monoclinic Zn4Rh2Ba3 (C2/m); ML-DFT-r2SCAN; bulk modulus 40.1 GPa
orthorhombic Al2MgSb2Se (Pmn21); ML-r2SCAN+rVV10; bulk modulus 53 GPa
cubic GaFeNiHf (F-43m); ML-DFT-r2SCAN; bulk modulus 157 GPa
Nd4Ge3S12 (R3c); ML-DFT-r2SCAN; bulk modulus 59 GPa
monoclinic Mn3ZnCo2O8 (C2/m); ML-r2SCAN+U; bulk modulus 167 GPa
monoclinic Ga2ZnMn3Ge12 (C2/m); ML-DFT-r2SCAN; bulk modulus 68 GPa
orthorhombic Al3InSr4 (Pmm2); ML-DFT-r2SCAN; bulk modulus 29.5 GPa
orthorhombic SnNi2Sr2P (Cmc21); ML-DFT-r2SCAN; bulk modulus 65 GPa